# Approximate values from a learned model for known or invented materials

| compound | symmetry | theory | transverse sound speed [km/s] |
|---|---|---|---|
| Rb<sub>2</sub>Pb<sub>3</sub>(CO<sub>3</sub>)<sub>3</sub>F<sub>2</sub> | P6<sub>3</sub>/mmc | ML-r2SCAN+rVV10 | 1.90 |
| IrTi<sub>2</sub>Se<sub>4</sub> | C2/m | ML-DFT-r2SCAN | 2.64 |
| Ti6Zn9Pt14Au15 | P-3 | ML-DFT-r2SCAN | 1.73 |
| Cu<sub>3</sub>Co<sub>5</sub> | P4/mmm | ML-DFT-r2SCAN | 2.98 |
| Y4IrW3 | R3m | ML-DFT-r2SCAN | 2.11 |
| La2RhO4 | I4/mmm | ML-DFT-r2SCAN | 3.04 |
| TaFe<sub>9</sub> | P4/mmm | ML-DFT-r2SCAN | 2.76 |
| ZrTa<sub>2</sub>C<sub>3</sub> | Immm | ML-DFT-r2SCAN | 4.33 |
| Ba<sub>4</sub>GaN | C2/m | ML-DFT-r2SCAN | 1.086 |
| La<sub>5</sub>HfNb<sub>4</sub> | P4/mmm | ML-DFT-r2SCAN | 1.66 |
| LaY<sub>3</sub>Al<sub>8</sub> | R3m | ML-DFT-r2SCAN | 3.83 |
| tetragonal ErCu2Al5 | I4/mmm, tetragonal | ML-DFT-r2SCAN | 3.68 |
| Hf<sub>2</sub>IrGe<sub>2</sub> | C2/m | ML-DFT-r2SCAN | 2.33 |
| CoHf<sub>6</sub>Si<sub>2</sub> | P-62m | ML-DFT-r2SCAN | 2.50 |
| CuTaCoS4 | Imma | ML-DFT-r2SCAN | 2.66 |
| PdAu9Ta12N10 | Pmm2 | ML-DFT-r2SCAN | 2.24 |
| GdY<sub>4</sub>Si<sub>4</sub>Ge<sub>4</sub> | Pmc2<sub>1</sub> | ML-DFT-r2SCAN | 3.10 |
| GaPtZn2 | P4/mmm | ML-DFT-r2SCAN | 1.85 |
| K2TiSe3 | P21/c | ML-r2SCAN+rVV10 | 1.60 |
| Y<sub>21</sub>Mg<sub>16</sub>SnPd<sub>8</sub> | P2/m | ML-DFT-r2SCAN | 2.34 |
| AgY5Te8 | F-43m | ML-r2SCAN+rVV10 | 1.41 |
| MnBi2Pd3Au6 | Pmmn | ML-DFT-r2SCAN | 1.29 |
| Fe3Si2Sn2 | C2/m | ML-DFT-r2SCAN | 2.79 |
| CrNiGe | Pnma | ML-DFT-r2SCAN | 2.81 |
| O<sub>3</sub>Se | C2/m | ML-r2SCAN+rVV10 | 1.90 |
| Mn<sub>2</sub>MgRhNi<sub>6</sub> | C2/m | ML-DFT-r2SCAN | 3.08 |
| Ti<sub>4</sub>CSb<sub>2</sub> | I4/mmm | ML-DFT-r2SCAN | 2.91 |
| Co<sub>3</sub>Pd<sub>7</sub> | C2/m | ML-DFT-r2SCAN | 2.45 |
| Sr<sub>2</sub>Ca<sub>4</sub>Ti<sub>2</sub>Pt<sub>12</sub>Rh | P-1 | ML-DFT-r2SCAN | 2.09 |
| Li<sub>3</sub>ScTa<sub>6</sub>Ru<sub>12</sub>Pt<sub>2</sub> | R-3m | ML-DFT-r2SCAN | 2.91 |
| LaNi<sub>2</sub>Zn<sub>3</sub> | P6/mmm | ML-DFT-r2SCAN | 2.26 |
| ordered Sr<sub>0.5</sub>Ca<sub>0.5</sub>SO<sub>4</sub> | R-3 | ML-DFT-r2SCAN | 3.00 |